ML-r²SCAN predicts that SrBa2Pb4S7 in C2/m, no. 12 has a high-frequency dielectric constant ε_∞ (r2SCAN) of 7.4.
ML-r²SCAN with HSE06 band edges gives interstitial H in InF3 in R-3c (in the growth that favours it most) (remark: further charges may be stable) a midgap formation energy of -0.5 eV.
ML-HSE gives the (20-1) surface of Ca2Li2HfS5 in C2/m, no. 12 (from the bulk band edges) a valence band maximum below the vacuum level of 5.7 eV.
ML-r²SCAN predicts that a neutral In vacancy in InGaSe3 in P61 (In-rich) has a formation energy E_f of 3.6 eV.